Surrogate-model predictions

Formula & System & Functional & Energy lowering upon pairing, Mo_Hf(+1) + K_i(+1) → Mo_Hf–K_i(+2) [eV] \\
\hline
monoclinic HfO2 & Mo_Hf-K_i complex & ML-predicted HSE06 & -0.06 \\